Learned estimates of DFT results (not first-principles results):

With ML-DFT-HSE06, we obtain for the tetragonal SrMoO4(110) surface (I41/a) (from the bulk band edges) an ionisation energy of 8.4 eV.
Calculations on the monoclinic Cu2SiS3(010) surface (Cc) (from the bulk band edges) with ML-DFT-HSE06 yield an ionisation energy of 5.9 eV.
Calculations on the (0001) surface of BaZrTlBiF12 (R-3m) (from the bulk band edges) with ML-DFT-HSE06 yield an ionisation energy of 9.1 eV.
With ML-DFT-r2SCAN, we obtain for the cubic Cu3TaS4(110) surface (P-43m) (from the bulk band edges) an ionisation energy of 4.9 eV.